Si₀.₆₂Sr₀.₃₈O₁.₆₂ glass / ML-DFT-r2SCAN (remark: a learned potential made the glass) / estimated bandgap with tail states: 4.3 eV
(SiO2)0.57(SrO)0.312(Y2O3)0.075(TiO2)0.043 glass / ML-DFT-r2SCAN (remark: a learned potential made the glass) / estimated bandgap with tail states: 3.8 eV
Ga₁₄Ge₁₃Te₇₃ glass / ML-r2SCAN+D3 (remark: a learned potential made the glass) / estimated band gap (tail states excluded): 0.9 eV
Ga₁₄Ge₁₀Te₇₆ glass / ML-r2SCAN+D3 (remark: a learned potential made the glass) / estimated band gap (tail states excluded): 0.9 eV